# A fitted model's guesses for materials that may not exist

According to ML-r²SCAN, rhombohedral Al2 Cr1 S6 Y1 [R3, #146] has an effective mass of holes of 1.74 m0.

According to ML-r2SCAN+rVV10, Er6KCl11 [C2/m] has an effective mass of holes of 3.4 m0.

According to ML-r2SCAN+rVV10, averaged at 300 K, C16H20FNO2 [P1] has an average hole effective mass of 12.4 m0.

According to ML-r2SCAN+rVV10, KAgLaCl5 [C2/c] has an effective mass of holes of 6.9 m0.

At the ML-r2SCAN+rVV10 level, monoclinic Ca1 Sb2 Te4 [C2, #5] shows an effective mass of holes of 0.48 m0.

According to ML-HSE06 with spin-orbit coupling where it matters, averaged at 300 K, over all directions, Ba3PbO4 [Cmcm] has an average hole effective mass (HSE06) of 0.73 m0.

At the ML-r²SCAN level, rhombohedral Al1 In3 O12 Tl1 Y3 [R-3, #148] shows an effective mass of holes of 3.06 m0.

According to ML-r²SCAN, CsEu(WO4)2 [P-3] has an effective mass of holes of 11.5 m0.

At the ML-HSE06 with spin-orbit coupling where it matters, averaged at 300 K, over all directions level, monoclinic ordered In₀.₁₂₅Al₀.₈₇₅N [Cm, #8] shows an average hole effective mass (HSE06) of 1.74 m0.

According to ML-r²SCAN, LiBa2TcO6 [P21/c] has an effective mass of holes of 4.5 m0.

According to ML-r2SCAN+rVV10, hexagonal As3 La1 Zn3 [P6₃/mmc, #194] has an effective mass of holes of 0.41 m0.

At the ML-r2SCAN+rVV10 level, monoclinic Na1 P2 Sb1 Se6 [P2₁, #4] shows an effective mass of holes of 1.66 m0.

According to ML-r²SCAN, KCaAsO4 [Cmcm] has an effective mass of holes of 3.5 m0.

At the ML-r2SCAN+rVV10 level, monoclinic Cl1 Sb1 Se2 Sn1 [C2/m, #12] shows an effective mass of holes of 0.43 m0.

According to ML-r²SCAN, triclinic H8 Ni1 Pr1 Sr2 [P-1, #2] has an effective mass of holes of 3.3 m0.

At the ML-r2SCAN+rVV10 level, Te2SeO7 [Pmn21] shows an effective mass of holes of 2.47 m0.

According to ML-r²SCAN, orthorhombic Cs1 Na1 O5 Si2 [Pna2₁, #33] has an effective mass of holes of 15.6 m0.

According to ML-r2SCAN+rVV10, orthorhombic Fr1 Hg1 Po1 [Immm, #71] has an effective mass of holes of 0.39 m0.

At the ML-r2SCAN+U level, tetragonal F25 Mg5 Sn2 Ti3 [I-42m, #121] shows an effective mass of holes of 21.7 m0.

According to ML-r²SCAN, KHf2SbSe6 [P-31m] has an effective mass of holes of 1.02 m0.

According to ML-r²SCAN, orthorhombic La3 O7 V1 [C222₁, #20] has an effective mass of holes of 2.31 m0.

At the ML-r²SCAN level, orthorhombic F6 Sn1 Zr1 [Pbca, #61] shows an effective mass of holes of 2.58 m0.

At the ML-r²SCAN level, monoclinic Na2 O13 Zr6 [P2₁, #4] shows an effective mass of holes of 8.9 m0.

At the ML-r²SCAN level, monoclinic ordered AuAlSe₀.₅S₁.₅ [C2, #5] shows an effective mass of holes of 0.99 m0.